* LiPdAlF6 [P-31c]: ML-DFT (r2SCAN) predicted energy gap 2.44 eV
* melt-quenched amorphous (Bi2O3)0.75(Ta2O5)0.25: ML-DFT (r2SCAN) (remark: a learned potential made the glass) zero-frequency dielectric constant 27.7
* ZnS0.375Te0.625/In0.25Ga0.75As0.8125Sb0.1875 on Ge(110): ML-HSE06 with spin–orbit coupling (remark: this method failed a lab check) band offset VBM(first layer) − VBM(second layer) -0.61 eV
* AgMgGaS3 [Cm]: ML-r2SCAN+rVV10 m_h* 1.09 mₑ
* RbPrSnTeSe2(01-13) surface [P3m1]: ML-r2SCAN+rVV10 E_surf 0.44 J m⁻²
* K2Si2O5·10H2O [C2]: ML-r2SCAN+rVV10 m_h* 23.1 mₑ
* melt-quenched amorphous As7Te34S59 (at.%): ML-r2SCAN+rVV10 (remark: a learned potential made the glass) mass density 3.78 g/cc
* interface of β-AlxIn1−xGaO3 (x = 0.75) with β-Al1.5In0.25Ga0.25O3 grown on β-Ga2O3(001): an ML model of a dielectric-dependent hybrid with spin–orbit coupling (remark: this method failed a lab check) band offset VBM(first layer) − VBM(second layer) 0.27 eV
* YZn [Pm-3m], (310) surface: ML-DFT (r2SCAN) E_surf 1.35 J m⁻²
* Ba2HfS4 [Pbam]: ML-r2SCAN+rVV10 (remark: without LO-TO splitting) highest-frequency Γ mode without LO–TO splitting 332 cm⁻¹
* melt-quenched amorphous (ZrO2)0.57(SrO)0.313(B2O3)0.117: ML-r2SCAN with HSE06's shift (remark: a learned potential made the glass; this method failed a lab check) predicted optical band gap (Tauc) 5.35 eV
* HoSCl [Pmmn], interstitial B: an ML model of the study of a defect (r2SCAN+rVV10, against HSE06's band edges) (remark: further charges may be stable) defect formation energy E_f (E_F at midgap, most favorable chemical potentials) 2.98 eV
* BaCaB2O5 [P21/c]: ML-DFT (r2SCAN) electron effective mass m* 0.57 mₑ
* SrAg2TiS4 [I222]: ML-DFT (r2SCAN) low-frequency dielectric constant 17.6
* melt-quenched amorphous Si0.87Al0.13O1.31N0.41: ML-DFT (r2SCAN) (remark: a learned potential made the glass) predicted band gap (tail states included) 4.01 eV
* GeSe2O5 [C2/c], oxygen interstitial: ML-hybrid DFT (HSE06) (remark: further charges may be stable) (-/0) level relative to the valence band maximum 2.04 eV
* Zn8In [I4/mmm]: ML-DFT (r2SCAN) modulus of rigidity 16.0 GPa
* La5As4Te [P63/mmc]: ML-DFT (PBEsol) modulus of rigidity 39.0 GPa
* ordered Ga0.75Al0.25Sb(001) surface [I-42m], from the bulk band edges: ML-r2SCAN+rVV10 ionisation energy 4.61 eV
* amorphous Ga72S28: ML-hybrid DFT (HSE06) (remark: a learned potential made the glass) predicted bandgap without tail states 2.11 eV
* Y8TlSe4 [I4/m]: ML-DFT (r2SCAN) bulk elastic modulus 62 GPa
* bcc Ta(110)/tetragonal LaCuOS(001) interface: ML-r2SCAN+rVV10 with HSE06 band edges (remark: this method failed a lab check) electron injection barrier 1.46 eV
* CrSbO5 [C2/c]: ML-r2SCAN+U and HSE06 low-frequency dielectric constant 10.5
* BaCaInNbO6 [Pc]: ML-r2SCAN+U m_h* 4.5 mₑ
* CaFe4O6 [Cmcm], (130) surface, from the bulk band edges: ML-r2SCAN+U ionisation energy 3.72 eV
* Sr11Pd4In9 [Cmmm]: ML-DFT (r2SCAN) bare plasma frequency ω_pl 2.98 eV
* In2Te3 [I41md], tin on the indium site: ML-r2SCAN+rVV10 with HSE06 band edges (remark: further charges may be stable) (0/+) level relative to the valence band maximum 0.96 eV
* Ag2Mn3O8 [C2/m]: ML-r2SCAN+U bare plasma frequency ω_pl 0.99 eV
* Sr3CaMg3HgS8 [F-43m]: ML-r2SCAN+rVV10 modulus of rigidity 21.5 GPa
* ordered Hf0.5Ti0.5Ru [P4/mmm]: ML-DFT (r2SCAN) predicted energy gap 0.00 eV
* KBaAlO3 [Cc]: ML-DFT (r2SCAN) directionally averaged lattice thermal conductivity κ_l at 300 K for a monoisotopic composition (Peierls–Boltzmann equation, r2SCAN) 1.57 W/(m K)
* Mg2Al3SiGeB2 [Pmn21], Ge_Si + Si_Ge antisite pair, charge: 0: ML-DFT (r2SCAN) ΔE for site exchange of a nearby atom pair -0.11 eV